Estimates, from a fitted model

# ML-estimated energy gap [eV]; ML-estimated tensile modulus [gigapascals]; ML-estimated highest zone-centre phonon frequency [cm⁻¹]
CeO₄Sb, 3.03 151 741
CsMgI₂.₈₅F₀.₁₅, 4.91 15.8 272
Nb0.5Hf0.14N0.86O1.5 (P21/c), 2.82 92 1347
CuIn0.72Al0.28Te2 (I-42d), 1.23 54 296
Al₂Ge₃S₁₂Sr₃, 3.31 59 496
Cu₄Bi₄Se₀.₁S₈.₉, 0.92 60 319
Ga₀.₈₃₂In₀.₁₆₈As₀.₁Sb₀.₉, 0.56 76 242
N₂Sr₃, 0.99 69 426
AgMgP, 0.84 99 302
W₀.₉₆Bi₀.₀₄O₃, 2.66 179 1033
PbS₀.₂Se₀.₈, 0.24 68 62.5
CsZn₄Ga₄.₅In₀.₅Se₁₂, 2.45 53 287
Sc4Pd(SeO3)4, 2.79 83 827
AgITe₂, 1.20 26.4 161
Ag₂SiTe₃, 0.88 33.6 382
CsTlTeS, 1.34 21.9 288